# A fitted model's guesses for known or invented materials (not first-principles results)

| crystal | space group | system | theory | formation energy [eV] |
|---|---|---|---|---|
| Sr3I5 | P-3m1 | neutral missing strontium atom, μ_Sr at the Sr-rich limit | ML-r2SCAN+rVV10 | 1.62 |